Estimated by a model fitted to DFT

ML-predicted r²SCAN+rVV10 predicts that I4/m Ta4N5(001) covered by I4/mcm Zr2Si(001) has an ideal work of separation (W_sep) of 3.8 J m⁻².
ML-predicted r²SCAN+rVV10 gives Co(0001) deposited on OsO2(101) (remark: this method has passed no lab check, and failed one on pairs that react) a separation work of 2.96 J m⁻².
ML-predicted r²SCAN+rVV10 gives I4/mcm CuAl2(110) covered by P-3m1 Ti2O(10-10) an ideal work of separation (W_sep) of 3.6 J m⁻².
ML-predicted r²SCAN+rVV10 predicts that Fd-3m LaPt2(100) covered by Fm-3m Cu(111) has an ideal work of separation (W_sep) of 2.82 J m⁻².
ML-predicted r²SCAN+rVV10 predicts that Pm-3m Ni3Ge(100) covered by P63/mmc Sr(10-10) has an ideal work of separation (W_sep) of 2.56 J m⁻².
ML-predicted r²SCAN+rVV10 predicts that Pm-3n V3Sb(110) covered by I-4 Ni3P(110) has an ideal work of separation (W_sep) of 4.67 J m⁻².
ML-predicted r²SCAN+rVV10 gives Cmc21 Ca3Ti2O7(110) on R-3m SrCN2(01-12) an ideal work of separation (W_sep) of 0.83 J m⁻².
ML-predicted r²SCAN+rVV10 predicts that P4/mmm MnGa(001) covered by Pnma PtSi(011) has an ideal work of separation (W_sep) of 3.13 J m⁻².
ML-predicted r²SCAN+rVV10 predicts that Pm-3m PdCu3(111) on P-3m1 SrZn2P2(0001) (remark: this method failed a lab check: work of separation) has an ideal work of separation (W_sep) of 1.91 J m⁻².
ML-predicted r²SCAN+rVV10 predicts that R-3m BaGeF6(11-20) covered by I4/mmm In(101) (remark: this method failed a lab check: work of separation) has an ideal work of separation (W_sep) of 0.3 J m⁻².
ML-predicted r²SCAN+rVV10 predicts that P63/mmc Hf2S(0001) on Fm-3m NbC(100) has an ideal work of separation (W_sep) of 3.65 J m⁻².
ML-predicted r²SCAN+rVV10 gives I4/m Zr5Te4(100) covered by Cmcm ZrSi2(010) an ideal work of separation (W_sep) of 1.18 J m⁻².
ML-predicted r²SCAN+rVV10 predicts that I-42d CuGaS2(101) covered by Pm-3m SrMg(110) (remark: this method failed a lab check: work of separation) has an ideal work of separation (W_sep) of 1.8 J m⁻².
ML-predicted r²SCAN+rVV10 predicts that Fd-3m LaNi2(100) covered by R-3 Mo3Te4(10-11) has an ideal work of separation (W_sep) of 2.26 J m⁻².
ML-predicted r²SCAN+rVV10 gives Fd-3m LaNi2(111) on Fm-3m Ni(100) an ideal work of separation (W_sep) of 3.3 J m⁻².
ML-predicted r²SCAN+rVV10 predicts that P63/mcm Zr5Ge3(10-10) covered by I4/mmm TiH2(101) has an ideal work of separation (W_sep) of 2.69 J m⁻².
ML-predicted r²SCAN+rVV10 gives Pnnm In4Se3(100) on P4mm BaTiO3(100) an ideal work of separation (W_sep) of 0.85 J m⁻².
ML-predicted r²SCAN+rVV10 predicts that I-42d CuAlS2(101) covered by I41/a CaZnF4(101) has an ideal work of separation (W_sep) of 1.35 J m⁻².
ML-predicted r²SCAN+rVV10 predicts that P63/mmc Ti(10-10) on P6/mmm ThNi2(10-10) has an ideal work of separation (W_sep) of 4.94 J m⁻².
ML-predicted r²SCAN+rVV10 predicts that Y(0001) deposited on TiSi(110) (remark: this method has passed no lab check, and failed one on pairs that react) has a separation work of 2.58 J m⁻².
ML-predicted r²SCAN+rVV10 gives R-3m Bi(0001) covered by Fm-3m NiSi2(111) an ideal work of separation (W_sep) of 0.62 J m⁻².
ML-predicted r²SCAN+rVV10 gives P-62m SrAs(10-10) covered by R-3 Ba2BiSbO6(11-20) an ideal work of separation (W_sep) of 1.38 J m⁻².
ML-predicted r²SCAN+rVV10 gives I-42d AgGaS2(101) covered by P-4m2 AlInAs2(001) [zincblende (100)] an ideal work of separation (W_sep) of 0.85 J m⁻².
ML-predicted r²SCAN+rVV10 gives Pm-3m Ti3AlC(100) covered by I41/amd WB(001) an ideal work of separation (W_sep) of 4.15 J m⁻².